## LaOBr(001) with a Sn(100) overlayer
ML-r²SCAN+rVV10 with HSE06 band edges results
Schottky barrier height for electrons: 1.50 eV

## a-Si0.47B0.39Zr0.14O1.805
ML-r²SCAN+rVV10 results
remark: a learned potential made the glass
density ρ: 2.51 g cm⁻³

## amorphous Hf0.6Al0.4O1.54N0.17 on GaN
ML-r²SCAN with hybrid band edges results
remark: a learned potential made the glass; this method failed a lab check
electron barrier from GaN into Hf0.6Al0.4O1.54N0.17: 1.89 eV

## amorphous Si84Mg14La2 oxide
ML-r²SCAN+rVV10 results
remark: a learned potential made the glass
density ρ: 2.43 g cm⁻³